{"formula": "interface of ZnCdS (87.5% Zn) with AlAsP (31.25% P) on GaAs(001)", "xc": "ML-HSE06+SOC", "remark": "this method failed a lab check", "conduction band lineup (AlAs0.6875P0.3125 measured from Zn0.875Cd0.125S) [eV]": 0.06}
{"formula": "interface of AlAsSb (50% Sb) with GaAsSb (18.75% Sb) on GaAs(001)", "xc": "ML-HSE06+SOC", "remark": "this method failed a lab check", "conduction band lineup (GaAs0.8125Sb0.1875 measured from AlAs0.5Sb0.5) [eV]": -0.02}
{"formula": "In0.0625Al0.25Ga0.6875As/In0.1875Ga0.8125As0.25P0.75 on GaAs(001)", "xc": "ML-HSE06+SOC", "remark": "this method failed a lab check", "conduction band lineup (In0.1875Ga0.8125As0.25P0.75 measured from In0.0625Al0.25Ga0.6875As) [eV]": 0.09}
{"formula": "interface of GaAsSb (93.75% Sb) with In0.6875Ga0.3125As0.5Sb0.5 on InAs(001)", "xc": "ML-HSE06+SOC", "remark": "this method failed a lab check", "conduction band lineup (In0.6875Ga0.3125As0.5Sb0.5 measured from GaAs0.0625Sb0.9375) [eV]": -0.51}
{"formula": "MgS0.0625Se0.9375/GaAs0.0625P0.3125Sb0.625 on MgSe(110)", "xc": "ML-HSE06+SOC", "remark": "this method failed a lab check", "conduction band lineup (GaAs0.0625P0.3125Sb0.625 measured from MgS0.0625Se0.9375) [eV]": -0.37}
{"formula": "In0.875Ga0.125As/InP0.5Sb0.5 on InP0.5Sb0.5(110)", "xc": "ML-HSE06+SOC", "remark": "this method failed a lab check", "conduction band lineup (InP0.5Sb0.5 measured from In0.875Ga0.125As) [eV]": 0.63}
{"formula": "interface of GaAs with In0.3125Al0.5Ga0.1875P on GaAs0.75Sb0.25(001)", "xc": "ML-HSE06+SOC", "remark": "this method failed a lab check", "conduction band lineup (In0.3125Al0.5Ga0.1875P measured from GaAs) [eV]": 0.19}
{"formula": "Si0.0625Ge0.84375Sn0.09375/In0.75Ga0.25P on InP(001)", "xc": "ML-HSE06+SOC", "remark": "this method failed a lab check", "conduction band lineup (In0.75Ga0.25P measured from Si0.0625Ge0.84375Sn0.09375) [eV]": 0.25}
{"formula": "AlAs0.9375P0.0625/Ga0.125Al0.875As0.125P0.875 on In0.5625Ga0.4375P(001)", "xc": "ML-HSE06+SOC", "remark": "this method failed a lab check", "conduction band lineup (Ga0.125Al0.875As0.125P0.875 measured from AlAs0.9375P0.0625) [eV]": -0.31}
{"formula": "interface of Al0.75Ga0.25As0.375Sb0.625 with InGaAs (37.5% In) on InP(110)", "xc": "ML-HSE06+SOC", "remark": "this method failed a lab check", "conduction band lineup (In0.375Ga0.625As measured from Al0.75Ga0.25As0.375Sb0.625) [eV]": -0.91}
{"formula": "interface of Al0.625Ga0.375As0.8125P0.1875 with AlAsP (81.25% P) on GaAs0.875Sb0.125(110)", "xc": "ML-HSE06+SOC", "remark": "this method failed a lab check", "conduction band lineup (AlAs0.1875P0.8125 measured from Al0.625Ga0.375As0.8125P0.1875) [eV]": -0.40}
{"formula": "interface of MgSe with GaAsSb (50% Sb) on InP(001)", "xc": "ML-HSE06+SOC", "remark": "this method failed a lab check", "conduction band lineup (GaAs0.5Sb0.5 measured from MgSe) [eV]": -0.48}
{"formula": "interface of InAlSb (6.25% In) with Al0.4375Ga0.5625As0.25Sb0.75 on Al0.4375Ga0.5625As0.25Sb0.75(001)", "xc": "ML-HSE06+SOC", "remark": "this method failed a lab check", "conduction band lineup (Al0.4375Ga0.5625As0.25Sb0.75 measured from In0.0625Al0.9375Sb) [eV]": -0.06}
{"formula": "interface of AlSb with In0.0625Al0.9375As0.4375Sb0.5625 on InAs(001)", "xc": "ML-HSE06+SOC", "remark": "this method failed a lab check", "conduction band lineup (In0.0625Al0.9375As0.4375Sb0.5625 measured from AlSb) [eV]": -0.21}
{"formula": "interface of ZnTe with AlAsP (62.5% P) on InP(001)", "xc": "ML-HSE06+SOC", "remark": "this method failed a lab check", "conduction band lineup (AlAs0.375P0.625 measured from ZnTe) [eV]": -0.97}
{"formula": "interface of GaAsSb (75% Sb) with GaAsP (18.75% P) on GaAs(001)", "xc": "ML-HSE06+SOC", "remark": "this method failed a lab check", "conduction band lineup (GaAs0.8125P0.1875 measured from GaAs0.25Sb0.75) [eV]": -0.08}